Surrogate-model predictions

Calculations on I incorporated on the P sublattice next to a vanadium interstitial defect in zinc-blende gallium phosphide with ML-HSE06 hybrid DFT (remark: shallow levels aren't counted) yield a (1+/2+) defect level above the top of the valence band of 1.74 eV. With estimated HSE06 hybrid DFT, we obtain for Hf incorporated on the Cd sublattice next to I incorporated on the Te sublattice in cubic cadmium telluride (remark: shallow levels aren't counted) a (1+/3+) defect level above the top of the valence band of 0.98 eV. Calculations on In interstitial migration in germanium dioxide [P4₂/mnm, No. 136] (rutile, 3+ charge state) with surrogate r2SCAN meta-GGA yield a migration barrier of 0.57 eV. Calculations on a Cu interstitial defect next to an O interstitial defect in 4H-silicon carbide with ML-HSE06 hybrid DFT yield a pairing energy for (Cuᵢ-Oᵢ)¹⁻ from Cuᵢ¹⁺ + Oᵢ²⁻ (energy cost of separating the pair) of 1.55 eV. With ML-HSE06 hybrid DFT, we obtain for Si incorporated on the Hf sublattice next to W incorporated on the Hf sublattice in ferroelectric orthorhombic hafnium oxide a pairing energy for (Si_Hf-W_Hf)¹⁺ from Si_Hf⁰ + W_Hf¹⁺ (energy cost of separating the pair) of 0.45 eV. With ML-estimated HSE06 hybrid DFT, we obtain for F incorporated on the O sublattice next to an O self-interstitial in cubic indium oxide (remark: shallow levels aren't counted) a (1+/2+) defect level above the top of the valence band of 0.48 eV. With ML-HSE06 hybrid DFT, we obtain for a vacancy of In next to interstitial N in zinc-blende InP [F-43m] a pairing energy for (Va_In-Nᵢ)⁰ from Va_In⁰ + Nᵢ⁰ (energy cost of separating the pair) of 1.98 eV. Calculations on Ge interstitial migration in YAG [Ia3̄d, No. 230] (garnet, 4+ charge state) with surrogate r2SCAN meta-GGA yield a migration barrier of 1.37 eV. With estimated r2SCAN meta-GGA, we obtain for Nb migration by the vacancy mechanism in ZnTe [F-43m] (zinc-blende, on Zn's site, paired with a vacancy of Zn, charge -1) a migration barrier of 1.53 eV. With ML-r2SCAN meta-GGA, we obtain for Sb interstitial migration in molybdenum disulfide [P6₃/mmc, No. 194] (bulk 2H, 1- charge state) a migration barrier of 0.88 eV. Calculations on Be incorporated on the Zn sublattice next to Li incorporated on the Zn sublattice in zinc-blende ZnSe with surrogate HSE06 hybrid DFT yield a pairing energy for neutral defects (energy cost of separating the pair) of 0.04 eV. Calculations on Ga incorporated on the Sr sublattice next to Zr incorporated on the Ti sublattice in tetragonal strontium titanate with ML-HSE06 hybrid DFT yield a pairing energy for (Ga_Sr-Zr_Ti)¹⁺ from Ga_Sr¹⁺ + Zr_Ti⁰ (energy cost of separating the pair) of 0.01 eV.